Approximate values: calculated results with some random noise added.

Next is Sb_Ge or Sb_Si at the interface between Si and the Si$_{0.75}$Ge$_{0.25}$(001) substrate (2D concentration of 0.83×10¹⁴ atoms per cm²) (remark: the alloy is an ordered stand-in), where approximate r²SCAN puts the segregation energy from bulk Si at 0.0 eV.
The approximate HSE06 (VASP, unrelaxed, k points: 4) functional places the E$_{seg}$ relative to the bulk for the B-doped a-Ti$_{0.50}$(Si,Ge)0.50/Si$_{0.5}$Ge$_{0.5}$ contact (sample 13, dopant on Ge site 3 of the film, next to 5 Ti, 1 Ge and 1 Si) at about -0.95 eV.
Approximate r²SCAN puts the grain boundary segregation free energy for P dissolved in Rh at 800 K at -1.1 eV.
[approximate r²SCAN] The binding energy for (P$_{N}$–V$_{Ga}$)′ formed from P$_{N}^{×}$ + V$_{Ga}$′ (> 0 is attractive) for the V$_{Ga}$-P$_{N}$ associate in hexagonal gallium nitride (remark: P_N–v_Ga can rearrange into a lower defect) is about 1.92 eV.
The entry for monolayer SnSe2 on Pt(100) (remark: the sheet didn't stay whole; this method failed a lab check: a barrier's change between two contacts, against spectra) records the approximate r²SCAN+rVV10 with HSE06 band edges electron Schottky barrier as 0.22 eV.
This section concerns monolayer WSSe (S side down) on Td-MoTe2, whose unrelaxed work of separation W$_{sep}$ in approximate r²SCAN+rVV10 is about 0.3 J/m^2.
The short answer is that the approximate HSE06 binding energy for n-type limit, E$_{F}$ = E$_{c}$ (> 0 is attractive) for the V$_{F}$-V$_{F}$ associate in fluorite calcium fluoride is -0.85 eV.
The approximate r²SCAN with hybrid band edges prediction for the conduction band offset (CBO, the insulator relative to the semiconductor) of a-TiO$_{1.22}$N$_{0.52}$ on a 4H-SiC substrate (remark: a learned potential made the glass; this method failed a lab check: barrier for electrons) is -0.56 eV.
In the case of Ge migration by the interstitial mechanism in Y2O3 (Ia-3, bixbyite, charge +4), the 3D migration barrier from approximate r²SCAN is about 2.4 eV.
The approximate r²SCAN energy change on moving the impurity from the main interface site to a substitutional site in the second atomic layer of Si for a substitutional P impurity (Ge or Si site) at the Si$_{0.5}$Ge$_{0.5}$-on-Si(001) interface (2D concentration of 1.69×10¹⁴ atoms per cm²) (remark: the alloy is an ordered stand-in) is about 0.02 eV.
For the Si$_{Al}$-N$_{O}$ associate in theta-alumina, approximate r²SCAN gives the lowest total energy found for defects 4.39 Å apart minus that of the nearest pair in the 0 charge state as 1.04 eV.
Using approximate r²SCAN, we find that the metastable trap level E$_{t}$ − E$_{v}$ (2−/−) for the V$_{Al}$-Y$_{Al}$ associate in corundum (alumina) (remark: Y_Al–v_Al can rearrange into a lower defect) is 1.15 eV.
For the Zr$_{Al}$-Si$_{Al}$ associate in wurtzite aluminum nitride, we find the approximate r²SCAN binding energy for (Si$_{Al}$–Zr$_{Al}$)$^{×}$ formed from Si$_{Al}^{•}$ + Zr$_{Al}$′ (> 0 is attractive) to be about 0.58 eV.
For the binding energy for (La$_{Hf}$–H$_{i}$)$^{×}$ formed from La$_{Hf}$′ + H$_{i}^{•}$ (> 0 is attractive) of the H$_{i}$-La$_{Hf}$ associate in hafnium oxide (HfO$_{2}$) (Pca2$_{1}$), approximate PBE0 yields 0.1 eV.
According to approximate r²SCAN (VASP, relaxed), the E$_{seg}$ relative to the bulk for C for Si in the film (site 10, with 4 Ti and 3 Si as neighbours) at a contact of amorphous Ti0.50Si0.50 on Si, wide sample 10 equals 1.2 eV.
